compound & symmetry & case & theory & remark & result \\
\hline
TaON (100)/MgS (100) interface & - & - & ML-r2SCAN+rVV10 & this method failed a lab check & work of separation (WoS) 1.12 J/m2 \\
triclinic Pt18Bi19Dy2Ca & P1, #1 & (101) surface & an ML model of the study of adsorption in HSE06 (starting from r2SCAN's structures) & - & F adsorption energy (HSE06) -0.92 eV \\